Estimates for ideal, clean interfaces

1. I4/mmm In(110) on Fm-3m ThGe(100): ML-estimated r²SCAN+rVV10 work of separation 1.4 J/m2
2. monoclinic Ga2O3(100) on top of cubic UO3(100): ML-estimated r²SCAN+rVV10 work of separation 0.5 J/m2
3. rhombohedral Bi2Te3(0001) on top of cubic GaP(111)B: ML-estimated r²SCAN+rVV10 work of separation 0.4 J/m2
4. rhombohedral Bi(01-12) on top of cubic SmRh(110): ML-estimated r²SCAN+rVV10 work of separation 1.7 J/m2
5. hexagonal Tm(10-10) on top of tetragonal MoO2(100): ML-estimated r²SCAN+rVV10 work of separation 4.2 J/m2
6. Fm-3m Co(100) on Pm-3m RbHgF3(100): ML-estimated r²SCAN+rVV10 (remark: this method failed a lab check: work of separation) work of separation 2.1 J/m2
7. cubic ZrOS(100) on top of tetragonal AgLaOS(102): ML-estimated r²SCAN+rVV10 work of separation 1.6 J/m2
8. rhombohedral AlF3(01-12) on top of orthorhombic CaSO4(010): ML-estimated r²SCAN+rVV10 work of separation 1 J/m2